{"compound": "CaY3Al18Ir2Au3", "space_group": "No. 107", "method": "ML-r2SCAN", "bulk resistivity at room temperature [μΩ-cm]": 21}
{"compound": "Na4MgWO6", "space_group": "No. 2", "method": "ML-r²SCAN+rVV10", "G [GPa]": 65}
{"compound": "a-Zn0.45Mg0.37Ga0.11Al0.07Ox", "method": "ML-r²SCAN+rVV10", "remark": "a learned potential made the glass", "elastic modulus (E) [GPa]": 105}
{"compound": "InxGa1−xAs (x = 0.875)–AlxGa1−xSb (x = 0.625) heterointerface on InP(001)", "method": "ML-HSE06 + SOC", "remark": "this method failed a lab check", "ΔEv (In0.875Ga0.125As relative to Al0.625Ga0.375Sb) [eV]": -0.5}
{"compound": "AlAs3S18", "space_group": "No. 122", "method": "ML-r²SCAN+rVV10", "average linear thermal expansion coefficient at 300 K [ppm/°C]": 20}
{"compound": "Ta2N (111)", "space_group": "No. 64", "method": "ML-r2SCAN", "work function Φ [eV]": 3.9}
{"compound": "KxNa1−xNbO3 (x = 0.5)–AgNbO3 heterointerface on Ba0.5Pb0.5Zr0.5Ge0.5O3(001)", "method": "an ML model of a dielectric-dependent hybrid + SOC", "remark": "this method failed a lab check", "ΔEc (AgNbO3 relative to K0.5Na0.5NbO3) [eV]": -0.1}
{"compound": "bilayer CdPb2O2Cl2", "method": "ML-r²SCAN+rVV10", "remark": "this method failed a lab check", "work of separation W_sep [J/m^2]": 0.36}
{"compound": "Zr2Ti7Ni3AgRh6", "space_group": "P4/mmm", "method": "ML-r2SCAN", "G [GPa]": 55}
{"compound": "CsKMo3O10", "space_group": "No. 2", "method": "ML-r2SCAN", "CBM effective mass [mₑ]": 15}
{"compound": "Pm15ZrAg9Ge3", "space_group": "Pmm2", "method": "ML-r2SCAN", "Drude plasma energy ħΩ_p [eV]": 1.8}
{"compound": "YSnSe", "space_group": "No. 129", "method": "ML-r2SCAN", "bulk resistivity at room temperature [μΩ-cm]": 29}